Surrogate-model predictions

| Crystal | Symmetry | Case | Theory | Result |
|---|---|---|---|---|
| diamond cubic elemental silicon | #227 | defect pair of a substitutional vanadium atom and the sodium interstitial | ML-predicted HSE06 hybrid DFT | binding energy E_b (positive = bound) for neutral pair from neutral constituents 0.88 eV |
| HfO2 | Pca21 | interstitial Li next to interstitial O | ML-predicted HSE06 | complex binding energy for total charge +1 0.17 eV |
| wurtzite GaN | P63mc | Hf_Ga-Ta_Ga complex | estimated HSE06 | Fermi-level-dependent binding energy at the valence band's top -0.8 eV |
| α-Al2O3 | - | nearest-neighbor pair of a V_O vacancy and Sn at an Al site | ML-estimated HSE06 | binding energy (positive if they attract) (between neutral defects) 2.37 eV |
| β-Ga2O3 | C2/m | nearest-neighbor pair of Sc replacing a Ga atom and Fe in place of one Ga atom | estimated HSE06 | binding energy (positive if they attract) (Fe_Ga(-1) + Sc_Ga(0) → Fe_Ga–Sc_Ga(-1)) 0.08 eV |
| 4H-SiC | - | Al replacing a Si atom paired with a Cl interstitial | estimated HSE06 | charge-neutral pair binding energy 3.96 eV |